Surrogate-model predictions

According to ML-estimated r2SCAN+rVV10, C (100) [Fd-3m] covered by TiO2 (101) [I41/amd] has a work of separation W_sep of 2.8 J m⁻².